Machine-learning estimates, not calculations

Formula	Method	Remark	Work of separation [J/m²]
film of yttrium hexaboride (111) on Ta$_{4}$AlC$_{3}$(0001)	surrogate r²SCAN+rVV10	-	3.5
film of magnesium(0001) on Cr$_{3}$C(011)	surrogate r²SCAN+rVV10	-	2.9
P-3m1 ZrTe2(0001) on P6222 NbGe2(10-10)	surrogate r²SCAN+rVV10	-	1.1
film of niobium-germanium(110) on lithium(110)	surrogate r²SCAN+rVV10	-	2
film of bismuth trifluoride (101) on lead sulfide (111)	surrogate r²SCAN+rVV10	-	0.4
film of cubic carbon(100) on indium germanate (010)	surrogate r²SCAN+rVV10	-	0.9
Pm-3m LuMg(111) on P4/nmm CaHBr(001)	surrogate r²SCAN+rVV10	this method failed a lab check: work of separation	0.4